Machine-learning estimates for possibly hypothetical materials:

Q: What does ML-HSE give for Ti at the Sc position in Sc₂W₃O₁₂ (Pbcn, #60) (remark: further charges may be stable)?
A: The (+1/0) CTL above the VBM is 3.68 eV.

Q: What does ML-r2SCAN with HSE06 band edges give for Al on Mg's site in MgCdSi2P4 (I-4) (remark: further charges may be stable)?
A: The (+1/0) CTL above the VBM is 2.10 eV.

Q: What does ML-r2SCAN+rVV10 with HSE06 band edges give for S on P's site in MgSiSbP (I212121) (remark: further charges may be stable)?
A: The (+1/0) CTL above the VBM is 1.23 eV.

Q: What does ML-HSE give for O vacancy in SrZnO2 (P3121) (remark: further charges may be stable)?
A: The (+1/0) CTL above the VBM is 2.36 eV.